Properties predicted by machine learning for possibly hypothetical materials (not first-principles results):

- MgTi8O16 (P1): ML-r2SCAN+U+rVV10 B_0 160 GPa
- ThRe2Sn2 (I4/mmm): ML-DFT-r2SCAN B_0 141 GPa
- GdTlCrAgO6 (Pmc21): ML-DFT-r2SCAN B_0 90 GPa
- LiSnPd3 (R3m): ML-DFT-r2SCAN B_0 121 GPa
- Mo5Cu3O12F (P63/m): ML-r2SCAN+U B_0 150 GPa
- Y5FeTe4 (I4/mmm): ML-r2SCAN+rVV10 B_0 60 GPa
- ZnGaGe5P3 (P21/c): ML-DFT-r2SCAN B_0 76 GPa
- La3Mn4Ge2 (C2/m): ML-DFT-r2SCAN B_0 58 GPa
- SrCaAu2B2 (P-3m1): ML-DFT-r2SCAN B_0 74 GPa
- C4H6N6O5 (P21): ML-r2SCAN+rVV10 B_0 18 GPa
- Y2Ni9In (Cmmm): ML-DFT-r2SCAN B_0 152 GPa
- CuVO3F (C2/m): ML-r2SCAN+rVV10 B_0 99 GPa